# ML estimates for materials that may not exist (not first-principles results)

Within ML-r2SCAN meta-GGA, Au$_{5}$Al$_{2}$V in Pbam, No. 55 is found to have a cohesive energy including spin-orbit coupling of 4.01 eV per atom.
CaBa$_{2}$As$_{2}$ in Ibam, No. 72 was studied in ML-r2SCAN+rVV10, where its cohesive energy including spin-orbit coupling equals 3.90 eV per atom.